Machine-learned estimates follow: all values approximate what the named method would give, and none is a calculation or measurement. Some random noise has been added.

This section concerns a pair of adjacent defects in cubic BN comprising an interstitial vanadium atom and Ta at an interstitial site, whose binding energy (separated minus paired, all defects neutral) in ML-HSE06 is about 4.5 eV.
ML-HSE06 | one O atom in an interstitial position and a single As atom replacing In on neighbouring sites in In2O3 (Ia-3) (remark: all defects neutral) | pairwise binding energy | about 1.1 eV
Within the ML-r2SCAN approximation, the interfacial segregation energy for Mg on the Si sublattice at the Rh3Se8/Si(001) interface (remark: an idealized interface) takes the value -4.03 eV.
Checked the ML-HSE06 neutral complex binding energy for the Bi_O substitutional defect paired with Bi at a site normally held by O at nearest-neighbour distance in polar orthorhombic HfO2 and got 0.99 eV.
Estimated pairwise binding energy for the product of interstitial Pd falling into an empty Cu lattice site in Cu2O (remark: all defects neutral) (ML-HSE06): 3.6 eV.
The ML-HSE06 value of the neutral-pair binding energy (positive when the pair is more stable than its separate neutral parts) for one Mg atom in place of a host Zn atom directly beside an interstitial H atom in ZnS is 1.2 eV.
The ML-r2SCAN+rVV10 functional places the relaxed adhesion energy (work per area to split the interface, minimized over which surface keeps the impurity) for the CuAu(101)/rhombohedral oxyfluoride-type YOF(0001) stack with H at an areal density of 8.9 nm^-2 between the layers (remark: this method failed a lab check: a work of adhesion's change between two substrates) at 0.4 J/m2.
The entry for substitutional S on the Si site where NiGe meets SiGe(110) (remark: an idealized interface) records the ML-r2SCAN bulk-to-interface transfer energy (dopant energy at the best interface site minus that in the semiconductor) as -2.05 eV.
Turning to the nearest-neighbour pair of substitutional C on the Te site and the S-on-Te substitution in zinc-blende CdTe (remark: all defects neutral), the ML-HSE06 pair binding energy amounts to 0.00 eV.
The ML-HSE06 prediction for the attachment energy (one extra neutral interstitial joining a neutral cluster, positive if bound) of the defect in silicon made by adding the Na_i defect to the vacancy-dopant cluster P4V is 3.1 eV.
The short answer is that the ML-r2SCAN interfacial dopant segregation energy for the Nb3Sn/Si(001) heterointerface hosting Ge substituting for Si (remark: an idealized interface) is 0.1 eV.
Going by ML-r2SCAN, the segregation energy per dopant atom for the N interstitial at the Si(111) face beneath a layer of ScZn12 (relaxed from COD 1527690) (remark: an idealized interface) should be -2.13 eV.
The defect binding energy (pair and separate parts all uncharged, positive means bound) obtained with ML-HSE06 for an interstitial Hf atom and an interstitial Hf atom on neighbouring sites in germanium is about 1.46 eV.
ML-HSE06 | the Pt adatom as a nearest neighbour of an extra Al atom on the monolayer in monolayer MoS2 | binding energy (cost of moving the two defects far apart, all species neutral) | 2.1 eV
In this work, the pair binding energy (energy of the isolated neutral defects minus that of the neutral pair) for the nearest-neighbour configuration of the Li-on-Ge substitution and a single Mo atom replacing Ge in Ge (Fd-3m) at the ML-HSE06 level is 1.66 eV.
Checked the ML-HSE06 complex binding energy (sum of the two neutral formation energies minus that of the neutral pair) for Pt substituting for Zn directly beside Cu at an interstitial site in zinc-blende ZnTe and got about 1.1 eV.
[ML-r2SCAN] The best-site segregation energy (interface minus semiconductor interior) for an interface between VGe2 and SiGe(001) containing B at a site normally held by Si (remark: an idealized interface) is 0.2 eV.
As for the Si-on-W substitution as a nearest neighbour of an extra Ru atom between lattice sites in WS2 (P63/mmc), the pair binding strength (energy by which the neutral pair lies below its separate neutral constituents) with ML-HSE06 comes out at about 2.4 eV.
